# A fitted model's guesses for real and hypothetical materials

We ran ML-r2SCAN on a learned potential's paths on Cu migration by the interstitial mechanism in CuFeSe2 (I-42d) (charge: 1, path: the easiest) and found that its migration energy is 0.11 eV. When Oᵢ diffusion in Dy₂W₃O₁₂ (R3̄c) (ion charge: 1, path: the easiest) is calculated with ML-r2SCAN on a learned potential's paths, the migration energy is 0.83 eV. We ran ML-r2SCAN on a learned potential's paths on Clᵢ diffusion in Tb₅O₄(IrO₃)₂Cl₃ (C2/m) (ion charge: -1, path: the easiest) and found that its migration energy is 0.80 eV. We ran ML-r2SCAN+rVV10 on a learned potential's paths on Ga migration by the interstitial mechanism in Ga8As7P (F-43m) (charge: 3, path: the easiest) and found that its migration energy is 0.84 eV. We ran ML-r2SCAN+U on a learned potential's paths on Ta vacancy migration in Ta(BO₃)(TeO₃) (P31c) (ion charge: 2, path: the easiest) and found that its migration energy is 2.99 eV. When Fe migration by the interstitial mechanism in Bi2Fe4O9 (Pbam) (charge: 2, path: the easiest) is calculated with ML-r2SCAN on a learned potential's paths, the migration energy is 1.29 eV. When Pᵢ diffusion in In₂SbP (P4̄m2) (path: the easiest) is calculated with ML-r2SCAN+rVV10 on a learned potential's paths, the migration energy is 0.77 eV. When Te migration by the interstitial mechanism in Zn3SiBi6Te12Se2 (I-4) (path: the easiest) is calculated with ML-HSE06 on a learned potential's paths, the migration energy is 0.41 eV. When Sr vacancy migration in Sr₂TiO₄ (P2₁/c) (ion charge: 2, path: the easiest) is calculated with ML-r2SCAN on a learned potential's paths, the migration energy is 1.66 eV. When Ca migration by the interstitial mechanism in Ca2Cd2P2Se (R-3m) (charge: 1, path: the easiest) is calculated with ML-HSE06 on a learned potential's paths, the migration energy is 1.12 eV. When O vacancy migration in InV₃O₈ (P1) (ion charge: -2, path: the easiest) is calculated with ML-HSE06 on a learned potential's paths, the migration energy is 0.59 eV. When O vacancy migration in Ge(SO₃)₂ (P2₁/c) (ion charge: 2, path: the easiest) is calculated with ML-HSE06 on a learned potential's paths, the migration energy is 0.84 eV.